non-crystalline GeSeS (atomic ratio Ge:Se:S = 18:62:20) by ML-r2SCAN with HSE06's shift (remark: a learned potential made the glass; this method failed a lab check) => predicted Tauc gap energy E_T 1.86 eV
non-crystalline SbBSe (atomic ratio Sb:B:Se = 29:16:55) by ML-r2SCAN with HSE06's shift (remark: a learned potential made the glass; this method failed a lab check) => predicted Tauc gap energy E_T 1.46 eV